These calculated values have been blurred a little, so none is exact

When calcium in place of one hafnium atom in monoclinic HfO2 in P21/c is calculated with approximate HSE06 (remark: the host may rearrange around Ca_Hf(0)), the 0/-2 thermodynamic level (from VBM) is 0.35 eV.
We ran approximate HSE06 on substitutional zirconium on the aluminum sublattice beside zirconium on the aluminum site in wurtzite AlN and found that its location of ε(0/-1) above the valence band edge is 5.2 eV.